Learned estimates of DFT results (not simulated directly).

monoclinic NaCa2YTe4 (P2/m) by ML-r²SCAN+rVV10 → F_vib(1000 K) -477 meV atom⁻¹
tetragonal Zr9V2N4 (P4/mbm) by ML-DFT (r2SCAN) → F_vib(1000 K) -294 meV atom⁻¹
K2Sb4O11 (P1) by ML-DFT (r2SCAN) → F_vib(1000 K) -232 meV atom⁻¹
trigonal BaPtIrO6 (P312) by ML-DFT (r2SCAN) → F_vib(1000 K) -239 meV atom⁻¹
Cu3NbTe2O2 (Cmm2) by ML-r²SCAN+rVV10 → F_vib(1000 K) -374 meV atom⁻¹
orthorhombic Mg6Mo4P3Pd6 (Cmmm) by ML-DFT (r2SCAN) → F_vib(1000 K) -347 meV atom⁻¹
monoclinic LiUBr5 (C2/c) by ML-r²SCAN+rVV10 → F_vib(1000 K) -528 meV atom⁻¹
Li2LuInS4 (Pmn21) by ML-r²SCAN+rVV10 → F_vib(1000 K) -335 meV atom⁻¹
trigonal Al2UO6 (P-31m) by ML-DFT (r2SCAN) → F_vib(1000 K) -158 meV atom⁻¹
monoclinic Cu3ZnO4 (C2) by ML-DFT (r2SCAN) → F_vib(1000 K) -252 meV atom⁻¹
orthorhombic PdF (Pnma) by ML-r²SCAN+rVV10 → F_vib(1000 K) -344 meV atom⁻¹
cubic Cs3AlSe3 (P213) by ML-r²SCAN+rVV10 → F_vib(1000 K) -548 meV atom⁻¹